ML estimates for possibly hypothetical materials (not simulated directly):

| Compound | Space group | Method | Result |
|---|---|---|---|
| intermetallic Rh4Zn2GaSn | #123 | ML-r2SCAN | interband ε_2 at 2 eV 19 |
| lead lanthanum manganese oxide PbLaMnO4 | #63 | ML-r2SCAN | energy span of the magnon dispersion 87 meV |